Output of a DFT surrogate for possibly hypothetical materials (not calculations).

an ML model of a dielectric-dependent hybrid with spin–orbit coupling run on AgNbO₃/AgNbₓSb₁₋ₓO₃ (x = 0.75) on SrTiO₃(001) (remark: this method failed a lab check) finished: electron barrier from the first layer into the second = 0.0 eV
an ML model of a dielectric-dependent hybrid with spin–orbit coupling run on β-Al₁.₂₅In₀.₅Ga₀.₂₅O₃/β-Al₀.₂₅In₀.₂₅Ga₁.₅O₃ on β-Al₁.₂₅Ga₀.₇₅O₃(001) (remark: this method failed a lab check) finished: electron barrier from the first layer into the second = -0.4 eV
an ML model of a dielectric-dependent hybrid with spin–orbit coupling run on CaSnO₃/LaGaₓSc₁₋ₓO₃ (x = 0.25) on KTaO₃(001) (remark: this method failed a lab check) finished: electron barrier from the first layer into the second = 2.4 eV
an ML model of a dielectric-dependent hybrid with spin–orbit coupling run on PbHfO₃/YₓBi₁₋ₓScO₃ (x = 0.5) on Ba₀.₅Pb₀.₅HfO₃(001) (remark: this method failed a lab check) finished: electron barrier from the first layer into the second = 0.5 eV
an ML model of a dielectric-dependent hybrid with spin–orbit coupling run on KₓAg₁₋ₓTaO₃ (x = 0.5)/CaₓPb₁₋ₓTiO₃ (x = 0.5) on CaTiO₃(001) (remark: this method failed a lab check) finished: electron barrier from the first layer into the second = 0.0 eV
an ML model of a dielectric-dependent hybrid with spin–orbit coupling run on SrSnₓTi₁₋ₓO₃ (x = 0.25)/Sr₀.₅Pb₀.₅Hf₀.₅Ti₀.₅O₃ on SrTiO₃(001) (remark: this method failed a lab check) finished: electron barrier from the first layer into the second = 0.6 eV
an ML model of a dielectric-dependent hybrid with spin–orbit coupling run on La0.5Bi0.5Al0.25Sc0.75O3/BiAl0.25Sc0.75O3 on NaTaO3(001) (remark: this method failed a lab check) finished: electron barrier from the first layer into the second = -0.1 eV
an ML model of a dielectric-dependent hybrid with spin–orbit coupling run on SrZrₓHf₁₋ₓO₃ (x = 0.5)/BiInₓY₁₋ₓO₃ (x = 0.5) on BaSnO₃(001) (remark: this method failed a lab check) finished: electron barrier from the first layer into the second = -1.1 eV
an ML model of a dielectric-dependent hybrid with spin–orbit coupling run on BaₓPb₁₋ₓTiO₃ (x = 0.5)/BiInO₃ on NaTaO₃(001) (remark: this method failed a lab check) finished: electron barrier from the first layer into the second = 1.0 eV
an ML model of a dielectric-dependent hybrid with spin–orbit coupling run on β-(AlₓGa₁₋ₓ)₂O₃ (x = 0.25)/β-Al₀.₇₅In₀.₅Ga₀.₇₅O₃ on β-Al₀.₂₅Ga₁.₇₅O₃(001) (remark: this method failed a lab check) finished: electron barrier from the first layer into the second = -0.4 eV
an ML model of a dielectric-dependent hybrid with spin–orbit coupling run on β-(InₓGa₁₋ₓ)₂O₃ (x = 0.25)/β-AlₓIn₁₋ₓGaO₃ (x = 0.75) on β-Al₀.₇₅Ga₁.₂₅O₃(001) (remark: this method failed a lab check) finished: electron barrier from the first layer into the second = 0.8 eV
an ML model of a dielectric-dependent hybrid with spin–orbit coupling run on KTaO₃/Ba₀.₅Sr₀.₅Hf₀.₂₅Ti₀.₇₅O₃ on KTaO₃(001) (remark: this method failed a lab check) finished: electron barrier from the first layer into the second = 0.0 eV
an ML model of a dielectric-dependent hybrid with spin–orbit coupling run on KNbₓSb₁₋ₓO₃ (x = 0.5)/SrSnO₃ on SrTiO₃(001) (remark: this method failed a lab check) finished: electron barrier from the first layer into the second = -0.3 eV
an ML model of a dielectric-dependent hybrid with spin–orbit coupling run on PbSnₓTi₁₋ₓO₃ (x = 0.5)/PbSnO₃ on Sr₀.₅Pb₀.₅Zr₀.₂₅Ge₀.₇₅O₃(001) (remark: this method failed a lab check) finished: electron barrier from the first layer into the second = -0.2 eV
an ML model of a dielectric-dependent hybrid with spin–orbit coupling run on BaHfₓGe₁₋ₓO₃ (x = 0.5)/PbHfO₃ on KTaO₃(001) (remark: this method failed a lab check) finished: electron barrier from the first layer into the second = -2.3 eV
an ML model of a dielectric-dependent hybrid with spin–orbit coupling run on β-AlₓIn₁₋ₓGaO₃ (x = 0.5)/β-Al₁.₂₅In₀.₅Ga₀.₂₅O₃ on β-Al₁.₂₅In₀.₂₅Ga₀.₅O₃(001) (remark: this method failed a lab check) finished: electron barrier from the first layer into the second = 0.5 eV